Neural-network predictions.

With ML-HSE06, we obtain for interstitial O in Li2PdO2 (Immm) (remark: further charges may be stable) a trap level Et − Ev (0/-) of 1.79 eV.

With ML-r2SCAN with HSE06 band edges, we obtain for a tellurium substitutional on oxygen in yttrium tantalate (P2/c) (remark: further charges may be stable) a trap level Et − Ev (0/-) of 4.48 eV.

With ML-r2SCAN with HSE06 band edges, we obtain for a carbon substitutional on sulfur in Sr3HfTiGaSnS10 (P-1) (remark: further charges may be stable) a trap level Et − Ev (0/-) of 0.90 eV.

With ML-r2SCAN+rVV10 with HSE06 band edges, we obtain for a scandium antisite on the sulfur site in Cs3Sc7S12 (P31m) (remark: further charges may be stable) a trap level Et − Ev (0/-) of 2.32 eV.

With ML-HSE06, we obtain for a fluorine substitutional on oxygen in xenotime erbium phosphate (remark: further charges may be stable; 4f levels left out) a trap level Et − Ev (0/-) of 5.10 eV.

With ML-HSE06, we obtain for a beryllium substitutional on boron in Ga2BSb3 (I-4m2) (remark: further charges may be stable) a trap level Et − Ev (0/-) of 0.00 eV.

Calculations on N vacancy in GdGa23B8N32 (P1) with ML-DD-RSH-CAM (remark: further charges may be stable) yield a trap level Et − Ev (0/-) of 3.71 eV.

With ML-HSE06, we obtain for N on Te's site in AgCd2AlTe4 (I-42m) (remark: further charges may be stable) a trap level Et − Ev (0/-) of 0.06 eV.

With ML-HSE06, we obtain for Li on Cd's site in KCdBr3 (Pnma) (remark: further charges may be stable) a trap level Et − Ev (0/-) of 0.68 eV.

With ML-DD-RSH-CAM, we obtain for a vacancy on the arsenic sublattice in In7AlAs8 (F-43m) (remark: further charges may be stable) a trap level Et − Ev (0/-) of 0.83 eV.

With ML-HSE06, we obtain for a germanium antisite on the selenium site in Ge4TeSe3 (C2/m) (remark: further charges may be stable) a trap level Et − Ev (0/-) of 0.03 eV.

Calculations on Hg vacancy in HgAlSeTe (I212121) with ML-HSE06 (remark: further charges may be stable) yield a trap level Et − Ev (0/-) of 0.35 eV.

With ML-r2SCAN with HSE06 band edges, we obtain for Sn on Sb's site in YPdSb (F-43m) (remark: further charges may be stable) a trap level Et − Ev (0/-) of 0.02 eV.

Calculations on a nitrogen substitutional on oxygen in BaAl4O7 (Pnma) with ML-r2SCAN with HSE06 band edges (remark: further charges may be stable) yield a trap level Et − Ev (0/-) of 2.46 eV.

With ML-r2SCAN+rVV10 with HSE06 band edges, we obtain for Sb on In's site in InGa4Sb5 (Imm2) (remark: further charges may be stable) a trap level Et − Ev (0/-) of 0.92 eV.

Calculations on a vacancy on the sulfur sublattice in NiW4S8 (R3m) with ML-DD-RSH-CAM (remark: further charges may be stable) yield a trap level Et − Ev (0/-) of 0.84 eV.

With ML-HSE06, we obtain for a nitrogen substitutional on oxygen in Mg3ZnO4 (Cm) (remark: further charges may be stable) a trap level Et − Ev (0/-) of 2.35 eV.

Calculations on a vacancy on the silver sublattice in YAg2BiS4 (P2/m) with ML-r2SCAN with HSE06 band edges (remark: further charges may be stable) yield a trap level Et − Ev (0/-) of 0.00 eV.

With ML-r2SCAN+rVV10 with HSE06 band edges, we obtain for Cs vacancy in Cs2NaErBr6 (Fm-3m) (remark: further charges may be stable; 4f levels left out) a trap level Et − Ev (0/-) of 1.17 eV.

Calculations on Ti on Nb's site in NbSbO4 (Pna21) with ML-DD-RSH-CAM (remark: further charges may be stable) yield a trap level Et − Ev (0/-) of 1.02 eV.

Calculations on a boron substitutional on antimony in InGaAlSb3 (Pc) with ML-HSE06 (remark: further charges may be stable) yield a trap level Et − Ev (0/-) of 0.07 eV.

Calculations on a neodymium substitutional on molybdenum in molybdenum ditelluride (P-6m2) with ML-HSE06 (remark: further charges may be stable; 4f levels left out) yield a trap level Et − Ev (0/-) of 0.43 eV.

Calculations on interstitial F in AgTeO3F (P21) with ML-HSE06 (remark: further charges may be stable) yield a trap level Et − Ev (0/-) of 0.67 eV.

Calculations on a lithium substitutional on strontium in strontium stannate (Pnma) with ML-DD-RSH-CAM (remark: further charges may be stable) yield a trap level Et − Ev (0/-) of 1.80 eV.